Estimated by a model fitted to DFT

formula	functional	remark	interfacial work of separation [J m⁻²]
FePt(101) [P4/mmm] on top of Hf2Ge(112) [I4/mcm]	ML-estimated r2SCAN+rVV10	-	3.59
CaGe2O5(100) [P-1] on top of AlP(110) [F-43m]	ML-estimated r2SCAN+rVV10	-	0.89
TiAl(101) in contact with WC-terminated W2C(110)	ML-estimated r2SCAN+rVV10	this method has passed no lab check, and failed one on pairs that react	4.12
CaAg(010) [Cmcm] on top of NaAlF4(010) [Cmcm]	ML-estimated r2SCAN+rVV10	this method failed a lab check: work of separation	0.37
P-3m1 Ag2F(01-11) on P63/mmc AlTi4N3(0001)	ML-estimated r2SCAN+rVV10	-	3.89
LaSeF(0001) [P63/mmc] on top of Ba2PbO4(112) [I4/mmm]	ML-estimated r2SCAN+rVV10	-	1.67
SrSn2As2(0001) [R-3m] on top of MoP2(021) [Cmc21]	ML-estimated r2SCAN+rVV10	-	1.02
Ni3Si(100) [Pm-3m] on top of TbZn(110) [Pm-3m]	ML-estimated r2SCAN+rVV10	-	3.82
PtGe(001) [Pnma] on top of BaO(100) [Fm-3m]	ML-estimated r2SCAN+rVV10	this method failed a lab check: work of separation	1
Ca(111) [Fm-3m] on top of Cr(100) [Im-3m]	ML-estimated r2SCAN+rVV10	-	1.69
RuO2(100) [P42/mnm] on top of BaBiO3(010) [C2/m]	ML-estimated r2SCAN+rVV10	this method failed a lab check: work of separation	1.7
Bi(0001) [R-3m] on top of AlN(0001)A [P63mc]	ML-estimated r2SCAN+rVV10	this method failed a lab check: work of separation	1.17
Mo3Te4(10-11) [R-3] on top of LaPb3(100) [Pm-3m]	ML-estimated r2SCAN+rVV10	-	1.35
Pd5B2(100) [C2/c] on top of Ta2C(10-10) [P-3m1]	ML-estimated r2SCAN+rVV10	-	4.9
In(001) [I4/mmm] on top of Ag3Sn(001) [Pmmn]	ML-estimated r2SCAN+rVV10	-	1.2
Ti8C5(0001) [R-3m] on top of SrMg(110) [Pm-3m]	ML-estimated r2SCAN+rVV10	-	2.28
GaSb(100) [F-43m] on top of CsPbBr3(100) [Pm-3m]	ML-estimated r2SCAN+rVV10	-	0.58
TiH2(112) [I4/mmm] on top of Pd3B(001) [Pnma]	ML-estimated r2SCAN+rVV10	-	2.88
TiRu(100) [Pm-3m] on top of CrCl3(0001) [R-3]	ML-estimated r2SCAN+rVV10	this method failed a lab check: work of separation	1.13
SrO(100) [Fm-3m] on top of BaBiO3(10-1) [C2/m]	ML-estimated r2SCAN+rVV10	-	0.65
ZrH2(101) [I4/mmm] on top of ScGe2(010) [Cmcm]	ML-estimated r2SCAN+rVV10	-	2.43
KMgF3(110) [Pm-3m] on top of Rb2PtCl6(110) [Fm-3m]	ML-estimated r2SCAN+rVV10	-	0.37
CuAlO2(01-12) [R-3m] on top of RbYS2(0001) [R-3m]	ML-estimated r2SCAN+rVV10	-	0.26
Fd-3m ZnAl2S4(100) on P4/mmm K2PtCl4(001)	ML-estimated r2SCAN+rVV10	-	0.28